ML-r2SCAN+rVV10 with HSE06 band edges gives Bi(0001) on a CuAlO2(01−12) substrate an electron barrier of 1.66 eV.
ML-r2SCAN+rVV10 with HSE06 band edges gives Rh(001) on a BaO-terminated BaSnO3(001) substrate an electron barrier of -0.07 eV.
ML-r2SCAN+rVV10 with HSE06 band edges gives Cr(110) on a MgCO3(10−14) substrate an electron barrier of 2.33 eV.
ML-r2SCAN+rVV10 with HSE06 band edges gives AgMg(110) on a WO3(−101) substrate an electron barrier of -0.04 eV.
ML-r2SCAN+rVV10 with HSE06 band edges predicts that CuZn(110) on a MgWO4(−111) substrate has an electron barrier of 0.72 eV.
ML-r2SCAN+rVV10 with HSE06 band edges predicts that Cd(0001) on MgAl2O4(001) (spinel structure) has an electron barrier of 3.00 eV.
ML-r2SCAN+rVV10 with HSE06 band edges predicts that Ag(111) on SiO2(110) (rutile structure) has an electron barrier of 2.97 eV.
ML-r2SCAN+rVV10 with HSE06 band edges predicts that V(110) on a Sn-terminated SrSnO3(010) substrate has an electron barrier of 0.07 eV.